Output of a DFT surrogate for real and hypothetical materials (not simulated directly)

- RbCl2F7 (P-1): ML-r²SCAN electron effective mass 4 m_e
- YTi18Pt2Se3O49 (P-1, no. 2): ML-r²SCAN electron effective mass 10 m_e
- Cs2Y2US6 (C2/m, no. 12): ML-r2SCAN+rVV10 electron effective mass 9 m_e
- H3P11 (Cm): ML-r²SCAN electron effective mass 0.9 m_e
- AgMgBiS3 (P21/c, no. 14): ML-r²SCAN electron effective mass 0.5 m_e
- K3OCl (Pnma, no. 62): ML-r2SCAN+rVV10 electron effective mass 0.5 m_e
- GdMg3(BF4)8 (P3m1, no. 156): ML-r2SCAN+rVV10 electron effective mass 15 m_e
- GaTa3N6 (P1, no. 1): ML-r²SCAN electron effective mass 0.7 m_e
- B4H2LiN3O (P21/c, no. 14): ML-r2SCAN+rVV10 electron effective mass 1.6 m_e
- Si16H13FO2S (P-1): ML-r2SCAN+rVV10 electron effective mass 1.6 m_e
- Cu(H2PO2)2 (Pbca, no. 61): ML-r2SCAN+rVV10 electron effective mass 18 m_e
- CsBi(SO4)2 (R-3, no. 148): ML-r²SCAN electron effective mass 1.4 m_e
- Ba7SiN6 (Pbcn): ML-r²SCAN electron effective mass 0.7 m_e
- Ag2SnAu2S9 (C2/m, no. 12): ML-r²SCAN electron effective mass 0.5 m_e
- BaPF7 (P21/m): ML-r²SCAN electron effective mass 0.7 m_e
- AgAlCl4 (R-3m, no. 166): ML-r2SCAN+rVV10 electron effective mass 0.5 m_e